Compound & Space group & Functional & ρ$_{0λ}$ product [×10⁻¹⁶ Ω m²] \\
\hline
Zr$_3$GaAl$_3$ & #12 & ML-r2SCAN & 25.2 \\